Surrogate-model predictions

Task: estimate the ML-predicted r2SCAN+rVV10 result for NdCd(111) on top of Zr₃O(0001).
Answer: work of separation 2.89 J/m²

Task: estimate the ML-predicted r2SCAN+rVV10 result for Cmcm LaRh(010) on I-42m Cu2CdSnS4(001) (remark: this method failed a lab check: work of separation).
Answer: work of separation 2.33 J/m²

Q: What does ML-predicted r2SCAN+rVV10 give for BeF₂(101̄1) on top of InSb(110)?
A: The work of separation is 0.54 J/m².

Task: estimate the ML-predicted r2SCAN+rVV10 result for TiAl(101) on LaGaO3(120) (orthorhombic perovskite structure) (remark: this method failed a lab check: a work of adhesion's change between two substrates).
Answer: work of separation 2.1 J/m²

Task: estimate the ML-predicted r2SCAN+rVV10 result for Ba₂ZrO₄(001) on top of ZnSe(110).
Answer: work of separation 0.46 J/m²

Q: What does ML-predicted r2SCAN+rVV10 give for Mo₃Ga(111) on top of Zr₅Te₆(101̄0)?
A: The work of separation is 2.71 J/m².

Q: What does ML-predicted r2SCAN+rVV10 give for Ba₃P₄(100) on top of Mg₂NF(001)?
A: The work of separation is 0.78 J/m².

Task: estimate the ML-predicted r2SCAN+rVV10 result for P42/nmc ZrO2(001) on R-3m SrCeN2(10-14).
Answer: work of separation 1.55 J/m²

Q: What does ML-predicted r2SCAN+rVV10 give for MoP₂(111) on top of MoSe₂(0001) (remark: this method failed a lab check: work of separation)?
A: The work of separation is 0.45 J/m².

Q: What does ML-predicted r2SCAN+rVV10 give for Nb₂AlC(0001) on top of LuIr₂(111)?
A: The work of separation is 5.91 J/m².

Task: estimate the ML-predicted r2SCAN+rVV10 result for AlAs(110) on top of CuGaSe₂(103).
Answer: work of separation 0.88 J/m²

Q: What does ML-predicted r2SCAN+rVV10 give for Pm-3m SrMg(110) on I41md NbP(103)?
A: The work of separation is 2.08 J/m².